orthorhombic Zn3Ga2Te4 [Pmm2] / ML-r²SCAN and r²SCAN+rVV10 / low-frequency dielectric constant 13.2
tetragonal Be2SiTe4 [I-42m] / ML-r²SCAN and r²SCAN+rVV10 / low-frequency dielectric constant 9.4
triclinic RbAs3O6(TeO3)2 [P-1] / ML-r²SCANh / low-frequency dielectric constant 10.6
rhombohedral AuRhF6 [R-3] / ML-r²SCAN+U and HSE06 / low-frequency dielectric constant 10.4
orthorhombic La2TiO5 / ML-HSE06 hybrid DFT / low-frequency dielectric constant 24.7
SiB2PbO6 [C2/m] / ML-B3LYP / low-frequency dielectric constant 13.0
trigonal Sr3Al3Ge2SbO14 [P321] / ML-r2SCAN meta-GGA / low-frequency dielectric constant 10.2
monoclinic Sr4WN4Cl2 [P21/m] / ML-r²SCAN and r²SCAN+rVV10 / low-frequency dielectric constant 9.6
triclinic Cs2Rb4Na3As3O12 [P-1] / ML-r²SCAN0 / low-frequency dielectric constant 7.5
Ba2(PO4)I [P21/c] / ML-r2SCAN meta-GGA / low-frequency dielectric constant 9.2
monoclinic Sc2S4O11 [C2/c] / ML-r²SCANh / low-frequency dielectric constant 8.9
tetragonal HgBeTe2 [I-42d] / ML-r2SCAN meta-GGA / low-frequency dielectric constant 14.3